Crystal	Space group	System	Theory	Remark	Result
A-type neodymium sesquioxide	-	-	ML-PBE0	-	static permittivity 20.4
NaRhS2	R-3m	S on Na's site	ML-r²SCAN+rVV10 with HSE06 band edges	further charges may be stable	transition level above valence band (+1/0) 0.78 eV
argyrodite Ag8SiSe6	Pmn21	point defect V_Se^×, Se-rich	ML-DFT-r2SCAN	-	defect formation energy 1.52 eV
La3Mg7In4	C2/m	-	ML-DFT-r2SCAN	-	energy of formation -0.39 eV/atom